Estimated by a model fitted to DFT

Q: What does surrogate HSE06 give for Nb atom at an interstitial site in charge state 0 in Si (Fd-3m) (diamond-cubic)?
A: The migration barrier is 2.3 eV.